Crystal; Space group; Theory; Bulk modulus [GPa]
Co2TeO3; No. 15; ML-r2SCAN+U; 44
ThRuGaH2; No. 139; ML-r²SCAN; 126
ScOF; No. 62; ML-r2SCAN+rVV10; 138
Ca3Sb3ScSe8; No. 166; ML-r2SCAN+rVV10; 51
Ca24Mg8C7; No. 221; ML-r²SCAN; 32
Co4Mn2N; No. 65; ML-r²SCAN; 176
ScAlSe3; No. 9; ML-r²SCAN; 27
Mn3Cu2Zn7; No. 166; ML-r²SCAN; 105
Nb7Fe4GeB3; No. 8; ML-r²SCAN; 200
K2SnP2O7; P21/c; ML-r²SCAN; 28
ReLaCrVO6; Pc; ML-r2SCAN+rVV10; 212
Sr2Al2Pd3; No. 12; ML-r²SCAN; 62
MgV4B4Pd2O19; No. 63; ML-r2SCAN+U; 121
Hf2NbPd; No. 123; ML-PBEsol; 153
Lu2Al4Fe15Co; No. 38; ML-r²SCAN; 129
ZnSiO3; No. 119; ML-r²SCAN; 98